Q: What does ML-r2SCAN give for the (U_Al + Al_U) defect complex in UCoAl4 in P-62m, hexagonal (charge: 0)?
A: The total energy change on exchanging the positions of two nearby atoms is 2.13 eV.

Task: estimate the ML-r2SCAN+rVV10 result for the RuO2(110) (rutile type)/Os(0001) interface (remark: this method failed a lab check).
Answer: reversible work per unit area to separate the interface into two free surfaces 2.51 J m-2

Q: What does ML-r2SCAN+U and HSE06 give for Na2TaSe2Cl2 in I4/m?
A: The total (electronic + ionic) dielectric constant is 10.3.

Q: What does ML-r2SCAN+rVV10 give for amorphous La47Al28B25 oxide (remark: a learned potential made the glass)?
A: The Young modulus is 80 GPa.

Task: estimate the ML-r2SCAN+rVV10 with HSE06 band edges result for I4/mmm Ba3In2O6(001) on Pm-3m SrTiO3(100).
Answer: VBO (Ba3In2O6 − SrTiO3) 0.18 eV

Task: estimate the ML-HSE06 result for Li3Bi3Se3SO2 in Pm (remark: without LO-TO splitting).
Answer: highest-frequency Γ mode without LO–TO splitting 610 cm^-1

Task: estimate the ML-r2SCAN result for Fe6Pt in C2/m.
Answer: predicted bandgap 0.00 eV

Q: What does ML-HSEsol give for Ag2AlBS4 in I-4?
A: The high-frequency relative permittivity is 5.77.

Task: estimate the ML-r2SCAN result for K4NbO4 in P-421c, tetragonal.
Answer: G-modulus 8.9 GPa

Q: What does ML-HSE06 with spin–orbit coupling give for Cd0.5Mg0.5S0.4375Se0.5625/Al0.4375Ga0.5625As0.4375Sb0.5625 on Zn0.0625Mg0.9375Se(001) (remark: this method failed a lab check)?
A: The CBO (Al0.4375Ga0.5625As0.4375Sb0.5625 − Cd0.5Mg0.5S0.4375Se0.5625) is 0.58 eV.

Q: What does ML-r2SCAN+rVV10 give for non-crystalline 44.3HfO2·38.9ZrO2·8.1Ta2O5·8.6GeO2 (remark: a learned potential made the glass)?
A: The Young modulus is 130 GPa.

Q: What does ML-r2SCAN give for Mg2Ni4GeSi3 in P-4m2?
A: The G-modulus is 46.1 GPa.

Task: estimate the ML-r2SCAN+rVV10 result for the CaF2(111) (fluorite type)/La(001) interface (remark: this method failed a lab check).
Answer: reversible work per unit area to separate the interface into two free surfaces 0.58 J m-2

Q: What does an ML model of the study of a defect (r2SCAN+rVV10, against HSE06's band edges) give for interstitial Cu in SnP in C2/m (remark: further charges may be stable)?
A: The ΔE_f of the defect at midgap under optimal growth conditions for its formation is 1.00 eV.

Q: What does ML-r2SCAN+rVV10 give for delafossite PtCoO2(01-12) with a hexagonal SrPd5(0001) overlayer (remark: this method failed a lab check)?
A: The work per unit area to separate the interface into two free surfaces is 2.34 J m-2.

Task: estimate the ML-HSE06 with spin–orbit coupling result for the AlAs/Si1−xGex (x = 0.875) heterojunction on GaAs(001) (remark: this method failed a lab check).
Answer: VBO (AlAs − Si0.125Ge0.875) -1.15 eV